README: all listed values are machine-learned estimates of what the stated method would give and should not be cited as calculations or measurements. Some random noise has been added.

For reference, the ML-r²SCAN interface segregation energy for an interstitial Pt atom at the interface of SrSi on Si(110) (remark: an idealized interface) is -2.71 eV.
This section concerns an interstitial H atom sitting between the PdGe film and the Si(111) surface (remark: an idealized interface), whose segregation energy (energy change on moving the dopant from inside the semiconductor to its most stable interface site) in ML-r²SCAN is about -0.6 eV.
What does ML-HSE give for the pair binding energy (energy cost of separating the pair) for neutral pair from neutral constituents of a pair made of vanadium in an interstitial position and Ca substituting for Si in zinc-blende SiGe (an ordered alloy)? 2.2 eV.
Applied to one Mg atom in place of a host Si atom at the buried interface of Pt-covered Si(110) (remark: an idealized interface), ML-r²SCAN gives the interfacial dopant segregation energy as -3.6 eV.
The pair binding energy (neutral defects, positive means attraction) for Se on O's site next to interstitial B in rhombohedral LaAlO3 (R-3c), according to ML-HSE, is 0.51 eV.
Result for one Ru atom in an interstitial position at the plane of contact between WSi₂ and Ge(110) (remark: an idealized interface), ML-r²SCAN level, interfacial dopant segregation energy: -3.6 eV.
The entry for the Br–F complex (Br_{O}–Fᵢ) in antiferrodistortive TiSrO₃ records the ML-HSE complex binding energy for neutral defects (isolated defects minus complex) as 2.73 eV.
